Estimates for ideal, clean interfaces

ZrTe (10-11) (P-6m2) with a La10Si8O3 (10-10) (P6/mmm) overlayer | surrogate r2SCAN+rVV10 | work of separation: 1.78 J m⁻²
P63/mmc Er(10-11) on Pm-3n V3Si(100) | surrogate r2SCAN+rVV10 | work of separation: 3.42 J m⁻²
SrF2 (111) (Fm-3m) with a HfSiO4 (101) (I41/amd) overlayer | surrogate r2SCAN+rVV10 | work of separation: 1 J m⁻²
CdCN2 (11-20) (R-3m) with a KZnF3 (110) (Pm-3m) overlayer | surrogate r2SCAN+rVV10 | work of separation: 0.8 J m⁻²
Cmcm YGe(001) on P63/mmc NiAs(10-10) | surrogate r2SCAN+rVV10 | work of separation: 1.82 J m⁻²
YAlO3 (100) (Pnma) with a Cu3VS4 (110) (P-43m) overlayer | surrogate r2SCAN+rVV10 | work of separation: 1.13 J m⁻²
Pm-3n Nb3Sn(100) on P4/mmm MnAl(001) | surrogate r2SCAN+rVV10 | work of separation: 3.84 J m⁻²
TlInSe2 (110) (I4/mcm) with an In (101) (I4/mmm) overlayer | surrogate r2SCAN+rVV10 (remark: this method failed a lab check: work of separation) | work of separation: 0.65 J m⁻²
MoO2 (010) (P21/c) with a PrH2 (110) (Fm-3m) overlayer | surrogate r2SCAN+rVV10 | work of separation: 2.24 J m⁻²
Imm2 Cu2SnTe3(101) on R-3m La2GeI2(0001) | surrogate r2SCAN+rVV10 (remark: this method failed a lab check: work of separation) | work of separation: 0.25 J m⁻²
Cd(0001) on GeO2(101) (rutile structure) | surrogate r2SCAN+rVV10 (remark: this method failed a lab check: a work of adhesion's change between two substrates) | work of separation: 0.8 J m⁻²
P-6m2 MoP(0001) on I41md NbP(001) | surrogate r2SCAN+rVV10 | work of separation: 4.81 J m⁻²
CaO2 (001) (I4/mmm) with a Ta3Al2C (100) (P4132) overlayer | surrogate r2SCAN+rVV10 (remark: this method failed a lab check: work of separation) | work of separation: 6.91 J m⁻²
NiAs (10-10) (P63/mmc) with a Ti2C (110) (Fd-3m) overlayer | surrogate r2SCAN+rVV10 | work of separation: 3.85 J m⁻²
Mg2Si (110) (Fm-3m) with a Mo2GaC (10-10) (P63/mmc) overlayer | surrogate r2SCAN+rVV10 (remark: this method failed a lab check: work of separation) | work of separation: 1.82 J m⁻²
P6/mmm AlB2(0001) on Pnna BiTaO4(100) | surrogate r2SCAN+rVV10 (remark: this method failed a lab check: work of separation) | work of separation: 1.83 J m⁻²